Estimated by a model fitted to DFT

Compound & Functional & Remark & Result \\
\hline
orthorhombic BaB2Se6(001) with an orthorhombic ScGe2(021) overlayer & ML-predicted r2SCAN+rVV10 & this method failed a lab check: work of separation & ideal work of separation (W_sep) 0.44 J m-2 \\
Pnnm FeP2(010) on Fm-3m Na2Te(110) & ML-predicted r2SCAN+rVV10 & - & ideal work of separation (W_sep) 0.54 J m-2 \\
Al3Sc(111) in contact with Al2O3(11−20) (corundum structure) & ML-predicted r2SCAN+rVV10 & this method failed a lab check: a work of adhesion's change between two substrates & separation work 1.26 J m-2 \\
TaN(10-10) (P-62m) with a hexagonal NiAs(10-11) overlayer & ML-predicted r2SCAN+rVV10 & - & ideal work of separation (W_sep) 3.43 J m-2 \\
R-3m Y2C(0001) on Pbcn W2C(101) & ML-predicted r2SCAN+rVV10 & - & ideal work of separation (W_sep) 3.34 J m-2 \\
pyrite-type PdSb2(111) with a cubic ZrRh3(111) overlayer & ML-predicted r2SCAN+rVV10 & - & ideal work of separation (W_sep) 2.96 J m-2 \\
tetragonal ZrO2(100) with a TaN(10-10) (P-6m2) overlayer & ML-predicted r2SCAN+rVV10 & this method failed a lab check: work of separation & ideal work of separation (W_sep) 1.28 J m-2 \\
tetragonal Ir3Si(101) with a monoclinic NbAs2(10-1) overlayer & ML-predicted r2SCAN+rVV10 & - & ideal work of separation (W_sep) 2.7 J m-2 \\
Fm-3m Ag(100) on R-3 CrGeTe3(0001) & ML-predicted r2SCAN+rVV10 & this method failed a lab check: work of separation & ideal work of separation (W_sep) 0.77 J m-2 \\
cubic AlP(111)A with a cubic AlAs(111)B overlayer & ML-predicted r2SCAN+rVV10 & - & ideal work of separation (W_sep) 2.86 J m-2 \\
hexagonal Sc2O2S(0001) with a cuprite Cu2O(111) overlayer & ML-predicted r2SCAN+rVV10 & - & ideal work of separation (W_sep) 1.19 J m-2 \\
R-3m AgInO2(01-12) on Fm-3m CeO2(111) & ML-predicted r2SCAN+rVV10 & - & ideal work of separation (W_sep) 1.1 J m-2 \\
orthorhombic CrB(010) with a cubic YB12(110) overlayer & ML-predicted r2SCAN+rVV10 & - & ideal work of separation (W_sep) 4.72 J m-2 \\
orthorhombic TiSi(110) with a monoclinic MoO2(10-1) overlayer & ML-predicted r2SCAN+rVV10 & - & ideal work of separation (W_sep) 2.18 J m-2 \\
Pm-3m LiTl(110) on Fm-3m KBr(100) & ML-predicted r2SCAN+rVV10 & this method failed a lab check: work of separation & ideal work of separation (W_sep) 0.3 J m-2 \\
cubic Si(110) with a cubic LaRh2(110) overlayer & ML-predicted r2SCAN+rVV10 & this method failed a lab check: work of separation & ideal work of separation (W_sep) 3.72 J m-2 \\